Estimated by a model fitted to DFT

| compound | functional | remark | work per unit area to separate the interface into two free surfaces [J/m2] |
|---|---|---|---|
| rhombohedral B<sub>6</sub>P(0001) with a cubic Fe(110) overlayer | surrogate r2SCAN+rVV10 | this method failed a lab check: work of separation | 3.95 |
| I4/mcm CoSn2(101) on P63/mmc LiNbO2(0001) | surrogate r2SCAN+rVV10 | this method failed a lab check: work of separation | 0.93 |